Machine-learning estimates, not calculations

1. orthorhombic SrCaSn(100) on top of cubic Li₂S(111): surrogate r2SCAN+rVV10 work per unit area to separate the interface into two free surfaces 0.64 J/m2
2. hexagonal TaSi₂(101̄0) on top of cubic LaRh₂(111): surrogate r2SCAN+rVV10 work per unit area to separate the interface into two free surfaces 3.67 J/m2
3. P4/mmm MnIr(110) on Fm-3m CoSi2(110): surrogate r2SCAN+rVV10 work per unit area to separate the interface into two free surfaces 4.54 J/m2
4. monoclinic Ni₅Ge₃(100) on top of cubic MgPd(110): surrogate r2SCAN+rVV10 work per unit area to separate the interface into two free surfaces 2.74 J/m2